The Sc_i defect in cadmium silicon arsenide (I-42d, tetragonal) was studied in an ML model of the study of a defect (r²SCAN, against HSE06's band edges) (remark: further charges may be stable), where its defect formation energy at mid-gap under the most favorable growth conditions equals 3.24 eV.
The Sn_Sb defect in Na2AuSb (Cmcm, orthorhombic) (under the most favorable growth conditions for the defect) was studied in ML-r²SCAN+rVV10 with HSE06 band edges (remark: further charges may be stable), where its midgap formation energy equals 0.61 eV.
Within ML-r²SCAN with HSE06 band edges, the Al_Ge defect in indium germanate (Fd-3m, cubic) (under the most favorable growth conditions for the defect) (remark: further charges may be stable) is found to have a midgap formation energy of 1.19 eV.
Within ML-r²SCAN with HSE06 band edges, N on S's site in Sr2P2S6 (P21/c) (in the growth that favours it most) (remark: further charges may be stable) is found to have a midgap formation energy of 1.59 eV.
Si on Al's site in InAl3Sb4 (P-43m) (in the growth that favours it most) was studied in ML-r²SCAN+rVV10 with HSE06 band edges (remark: further charges may be stable), where its midgap formation energy equals 0.86 eV.
Within an ML model of the study of a defect (r²SCAN+rVV10, against HSE06's band edges), the S_I defect in cesium iodide (Pm-3m, cubic) (remark: further charges may be stable) is found to have a defect formation energy at mid-gap under the most favorable growth conditions of 0.69 eV.
The Sm_Zn defect in MgZn3Se4 (P-43m, cubic) (under the most favorable growth conditions for the defect) was studied in ML-r²SCAN with HSE06 band edges (remark: further charges may be stable), where its midgap formation energy equals 1.10 eV.
The Zr_Sc defect in Sc2TiO5 (Cmc2_1, orthorhombic) was studied in an ML model of the study of a defect (r²SCAN, against HSE06's band edges) (remark: further charges may be stable), where its defect formation energy at mid-gap under the most favorable growth conditions equals -1.28 eV.